Estimates, from a fitted model

Columns: ML-estimated Debye temperature θ_D [K]; ML-estimated volume per atom [Å³]
Ba3ZrSb5: 197 33.6
YPt2Sn: 237 19.79
Mn2TiC: 576 11.08
Sr2ScO4: 448 14.69
In2Pd: 224 20.9
Zr6CoN2: 384 16.95
Ga2GePbS6: 235 23.0
MnAlCa2: 293 26.9
GdIrOSSe: 232 17.89
GdCrGe3: 274 18.07
SrTlGe: 173 28.1
Ta3Si2: 408 15.58
Ho7Co6Ga23: 342 16.99
Ta2V1.63Si2.37: 466 14.51
Au0.07Pd0.93Te2: 206 24.1
cubic NbTaZrV (space group Im-3m): 232 18.37